Estimated by a model fitted to DFT

## Cmcm Nb2B3(111) on Im-3m Mo(111)
ML-predicted r2SCAN+rVV10 results
interface separation energy: 4 J m-2

## cubic LaMg (100) on top of fluorite calcium fluoride (110)
ML-predicted r2SCAN+rVV10 results
remark: this method failed a lab check: work of separation
interface separation energy: 0.6 J m-2

## orthorhombic chromium monoboride (021) on top of cubic zinc gallate (111)
ML-predicted r2SCAN+rVV10 results
remark: this method failed a lab check: work of separation
interface separation energy: 3.1 J m-2

## yttrium (0001) in contact with yttrium orthosilicate (001)
ML-predicted r2SCAN+rVV10 results
remark: this method failed a lab check: a work of adhesion's change between two substrates
work of interfacial separation per unit area: 1.5 J m-2